Compound, Symmetry, Theory, Bulk modulus K [GPa]
Al6NiSi, No. 200, ML-DFT (r2SCAN), 105
Sc4PTe2Se, No. 10, ML-r2SCAN+rVV10, 82
Ga8Ni6Sb2As3, R3m, ML-DFT (r2SCAN), 104
Ga2Pd6Y, No. 123, ML-DFT (r2SCAN), 145